These calculated values have been blurred a little, so none is exact.

Checked the approximate HSE transition level below conduction band (0/-1) for Mg on Si's site next to interstitial H in alpha-quartz SiO2 (P3221) and got about 5.98 eV.
In the approximate PBE0 description of Nb on the Hf site next to a Hf vacancy in monoclinic HfO₂ (remark: Nb_Hf–v_Hf(-4) may not be converged; Nb_Hf–v_Hf(-5) may not be converged; Nb_Hf–v_Hf can rearrange into a lower defect; at or just beyond a band edge in HSE06), the transition level below conduction band (-4/-5) is about 0.26 eV.
With exchange and correlation described by approximate HSE, the transition level below conduction band (-1/-2) for Al on the Y site next to Si on the Y site in cubic Y₂O₃ (remark: some electrons of Al_Y–Si_Y(-2) may be the host's own) is 0.37 eV.
In the case of Hf on the Y site next to an O vacancy in cubic Y₂O₃, the transition level below conduction band (0/-1) from approximate HSE is 0.99 eV.
For Mn on the Al site in aluminum nitride (AlN), approximate HSE gives the transition level below conduction band (+2/+1) as 4.83 eV.
Using approximate HSE, we find that the transition level below conduction band (-1/-2) for N on the O site next to a Si-on-Hf antisite in HfSiO₄ (I4₁/amd, No. 141) is about 1.9 eV.
For a system consisting of F on the C site in 4H-SiC, the approximate HSE transition level below conduction band (+1/0) is 0.5 eV.
For Li on Al's site next to Ti on Al's site in wurtzite AlN (P63mc), approximate HSE gives the transition level below conduction band (-1/-2) as 1.16 eV.
